# Values estimated by a neural network for possibly hypothetical materials (not simulated directly)

compound & space group & system & theory & remark & result \\
\hline
tetragonal CaNb$_{2}$Ir$_{2}$ & I4/mmm, #139 & - & ML-r2SCAN & - & ΔH$_{f}$ -0.55 eV per atom \\
Ac2Sn5 & Cmmm & (010) surface & ML-r2SCAN & - & E$_{vac}$ − E$_{F}$ 3.63 eV \\
Te in the Pt matrix (T = 850 K) & - & - & ML-r2SCAN & - & free energy of solute segregation to grain boundaries -0.71 eV \\
monoclinic TbSbS$_{3}$ & P2$_{1}$/m, #11 & - & ML-r2SCAN+rVV10 & without LO-TO splitting & ω$_{max}$(Γ) 324 cm⁻¹ \\
hexagonal CaCuAs & P6$_{3}$/mmc, #194 & nitrogen dopant on a copper site (N$_\text{Cu}$) & ML-r2SCAN with HSE06 band edges & further charges may be stable & (0/−) level relative to the valence band maximum 0.10 eV \\
monoclinic GeCuAlSe$_{3}$ & P2$_{1}$, #4 & - & ML-HSE06 & - & high-frequency dielectric constant ε$_{∞}$ 7.88 \\
triclinic Y$_{3}$CuO$_{6}$ & P$\bar{1}$, #2 & hydrogen interstitial (H$_\text{i}$) & ML-HSE06 & further charges may be stable & (+/0) level relative to the valence band maximum 1.08 eV \\
cubic PaB$_{4}$In & F$\bar{4}$3m, #216 & - & ML-r2SCAN & - & bulk modulus K 169 GPa \\
amorphous Al38Si35La27 oxide & - & - & ML-r2SCAN & a learned potential made the glass & predicted band gap including tail states 4.36 eV \\
triclinic C$_{15}$H$_{14}$F$_{2}$I$_{2}$Ti & P$\bar{1}$, #2 & - & ML-r2SCAN+rVV10 & - & electron band mass 16.4 m_e \\
AlAs$_{1-x}$P$_{x}$ (x = 0.4375)–GaAs heterointerface, strained to Si (001) & - & - & ML-HSE06 with spin–orbit coupling & this method failed a lab check & valence band offset (AlAs$_{0.5625}$P$_{0.4375}$ relative to GaAs) -0.84 eV \\
LiLaSe2 & P2_1/c & - & ML-HSE06 & - & high-frequency dielectric constant ε$_{∞}$ 6.29 \\
Ba6PdSe5 & C2/m & - & ML-r2SCAN+rVV10 & - & modulus of rigidity (G) 21.4 GPa \\
Sr2Au2Al & Immm & - & ML-PBEsol & - & ΔH$_{f}$ -0.62 eV per atom \\
amorphous Co54Zr46 oxide & - & - & ML-r2SCAN+rVV10 & a learned potential made the glass & formation energy relative to the pure elements -2.79 eV per atom \\
rhombohedral Y$_{3}$MnW$_{8}$ & R3m, #160 & - & ML-r2SCAN & - & plasma frequency 3.45 eV \\